- InP/Hg<sub>x</sub>Mg<sub>1−x</sub>Se (x = 0.6875) interface, coherently strained to (001)-oriented GaSb: ML-HSE06 + SOC (remark: this method failed a lab check) conduction band discontinuity ΔE<sub>c</sub> (positive if higher in Hg<sub>0.6875</sub>Mg<sub>0.3125</sub>Se) -0.56 eV
- monoclinic AgIn<sub>3</sub>As<sub>2</sub>S<sub>2</sub> (#7), scandium incorporated on the arsenic sublattice (ScAs): ML-DD-RSH-CAM (remark: further charges may be stable) acceptor ionization energy (0/1-) 0.80 eV
- CuZn(110) deposited on rutile-type MgF<sub>2</sub>(110): ML-r²SCAN+rVV10 (remark: this method failed a lab check) work of separation 0.48 J/m²
- triclinic HfIn<sub>4</sub>CO<sub>10</sub> (#2): ML-HSE06 hybrid DFT predicted VBM–CBM gap 3.35 eV
- amorphous Zr34Ta33Ge18Al15 oxide: ML-r²SCAN+rVV10 (remark: a learned potential made the glass) density 5.86 g/cm^3
- Al (Fm-3m), dilute Ta solute: ML-r2SCAN meta-GGA solution energy relative to the elemental solute -0.74 eV
- triclinic BaLiHg<sub>2</sub>GeAuS<sub>6</sub> (#2): ML-HSE06 hybrid DFT electronic contribution to the dielectric constant 5.55
- TiCr2 on BAs(001): ML-r²SCAN with HSE06 band edges (remark: this method failed a lab check) electron Schottky barrier 1.02 eV